interface of Sr0.5Ba0.5HfO3 with Ca0.5Sr0.5HfO3, strained to PbHfO3 (001) by an ML model of a dielectric-dependent hybrid + SOC (remark: this method failed a lab check) → electron barrier from the first layer into the second 0.41 eV